Approximate values from a learned model for known or invented materials (not first-principles results):

We ran an ML model of the study of adsorption in HSE06 (starting from r²SCAN's structures) on the (102) surface of LaW2Si2C (P4/mmm) and found that its adsorption energy E_ads of CO calculated with the HSE06 hybrid functional is -2.09 eV.
When Pt3 Sc1 (001) (Pmmn) is calculated with an ML model of the study of adsorption in HSE06 (starting from r²SCAN's structures), the oxygen adsorption energy calculated with the HSE06 hybrid functional is 0.78 eV.
We ran ML-r2SCAN on As1 Co2 Mn1 (110) (Fm-3m) and found that its CO adsorption energy using the regularized-restored SCAN (r²SCAN) functional is -2.02 eV.
When Ge1 Sc2 Se1 (10-11) (P-6m2) is calculated with an ML model of the study of adsorption in HSE06 (starting from r²SCAN+rVV10's structures), the hydrogen adsorption energy calculated with the HSE06 hybrid functional is -0.39 eV.
When Co1 Ir3 (102) (P4/mmm) is calculated with ML-r2SCAN, the O adsorption energy (r2SCAN) is 0.14 eV.
When B2 Fe5 La1 (103) (Immm) is calculated with ML-r2SCAN, the H adsorption energy (r2SCAN) is -0.88 eV.
When Al2 Ir1 La1 (010) (Cmcm) is calculated with ML-RPBE, the nitrogen adsorption energy calculated with the RPBE functional is -1.22 eV.
We ran an ML model of the study of adsorption in HSE06 (starting from r²SCAN's structures) on the (0001) surface of VSe (P63/mmc) and found that its adsorption energy E_ads of CO calculated with the HSE06 hybrid functional is -1.30 eV.
We ran ML-RPBE on Ga1 Zn11 Zr1 (100) (C2/m) and found that its sulfur adsorption energy calculated with the RPBE functional is -1.50 eV.
We ran an ML model of the study of adsorption in HSE06 (starting from r²SCAN's structures) on the (01-18) surface of K3SrNp2O9 (P-3m1) and found that its hydrogen adsorption energy calculated with the HSE06 hybrid functional is -2.09 eV.
We ran ML-r2SCAN on Ge1 Se4 Si3 Ti4 (001) (P-42m) and found that its H adsorption energy (r2SCAN) is 0.60 eV.
We ran an ML model of the study of adsorption in HSE06+D4 (starting from r²SCAN's structures) on Cd1 Cs1 F10 Fe2 Tl1 (100) (C2/m) and found that its HSE06-D4 adsorption energy of CO is -0.21 eV.
When H16 Hf1 Ir14 Ni15 (001) (P4) is calculated with ML-RPBE, the hydrogen adsorption energy calculated with the RPBE functional is -0.26 eV.
We ran an ML model of the study of adsorption in HSE06+D4 (starting from r²SCAN's structures) on C1 Te1 Y2 (10-10) (P6_3/mmc) and found that its adsorption energy of hydrogen from HSE06 with the D4 dispersion correction is -0.94 eV.
We ran ML-RPBE on N3 Sc1 Ta2 (10-12) (P-3m1) and found that its hydrogen adsorption energy calculated with the RPBE functional is -0.43 eV.
We ran ML-RPBE on Al7 Cr1 Fe4 Rh2 Zr1 (213) (I-42d) and found that its nitrogen adsorption energy calculated with the RPBE functional is -1.23 eV.